Predictions of a model fitted to DFT for real and hypothetical materials:

ML-r²SCAN with HSE06 band edges run on Ti2AlC in contact with ZnO(000-1) (remark: this method failed a lab check) finished: electron barrier = -0.15 eV
ML-r²SCAN with HSE06 band edges run on Pt3Ga in contact with InGaP2(110) (remark: this method failed a lab check) finished: electron barrier = 0.91 eV
ML-r²SCAN with HSE06 band edges run on Sc3Si5 in contact with AlGaN2(0001) (remark: this method failed a lab check) finished: electron barrier = 1.63 eV
ML-r²SCAN with HSE06 band edges run on LaGa2 in contact with Si(110), with segregated Sb (remark: this method failed a lab check) finished: electron barrier = 0.36 eV
ML-r²SCAN with HSE06 band edges run on VP in contact with Si(100) (remark: this method failed a lab check) finished: electron barrier = 0.54 eV
ML-r²SCAN with HSE06 band edges run on Y2C in contact with GaP(100) (remark: this method failed a lab check) finished: electron barrier = 0.80 eV
ML-r²SCAN with HSE06 band edges run on VB2 on GaSb(001) (remark: this method failed a lab check) finished: electron barrier = 0.35 eV
ML-r²SCAN with HSE06 band edges run on ZrOs in contact with Ge(100) (remark: this method failed a lab check) finished: electron barrier = 0.38 eV
ML-r²SCAN with HSE06 band edges run on PdGe on ZnO(000-1) (remark: this method failed a lab check) finished: electron barrier = 0.24 eV
ML-r²SCAN with HSE06 band edges run on RhGa on c-BN(110) (remark: this method failed a lab check) finished: electron barrier = 2.68 eV
ML-r²SCAN with HSE06 band edges run on VGe2 on Ga2AsSb(110) (remark: this method failed a lab check) finished: electron barrier = 0.13 eV
ML-r²SCAN with HSE06 band edges run on TaNi2Ga in contact with GaN(0001) (remark: this method failed a lab check) finished: electron barrier = 0.67 eV
ML-r²SCAN with HSE06 band edges run on HfRh3 in contact with CdTe(110) (remark: this method failed a lab check) finished: electron barrier = 0.11 eV
ML-r²SCAN with HSE06 band edges run on Y2Au in contact with GaN(000-1) (remark: this method failed a lab check) finished: electron barrier = 0.54 eV
ML-r²SCAN with HSE06 band edges run on Pd3Sn in contact with GaP(110) (remark: this method failed a lab check) finished: electron barrier = 1.30 eV
ML-r²SCAN with HSE06 band edges run on NiP on Si(001) (remark: this method failed a lab check) finished: electron barrier = 0.55 eV
ML-r²SCAN with HSE06 band edges run on Ag3Sn in contact with InGaP2(001) (remark: this method failed a lab check) finished: electron barrier = 1.00 eV
ML-r²SCAN with HSE06 band edges run on PdCu in contact with 4H-SiC(0001) (remark: this method failed a lab check) finished: electron barrier = 1.57 eV
ML-r²SCAN with HSE06 band edges run on RhGe on α-Ga2O3(0001) (remark: this method failed a lab check) finished: electron barrier = 1.36 eV
ML-r²SCAN with HSE06 band edges run on La2Sn5 in contact with 4H-SiC(0001) (remark: this method failed a lab check) finished: electron barrier = 1.29 eV
ML-r²SCAN with HSE06 band edges run on Ni4B3 on AlN(0001) (remark: this method failed a lab check) finished: electron barrier = 3.02 eV
ML-r²SCAN with HSE06 band edges run on LaH2 on ZnO(10-10) (remark: this method failed a lab check) finished: electron barrier = -0.27 eV
ML-r²SCAN with HSE06 band edges run on Mg2Er in contact with H-terminated diamond(100) (remark: this method failed a lab check; 4f levels left out) finished: electron barrier = 4.56 eV
ML-r²SCAN with HSE06 band edges run on Ni2In3 in contact with CdSe(0001) (remark: this method failed a lab check) finished: electron barrier = -0.09 eV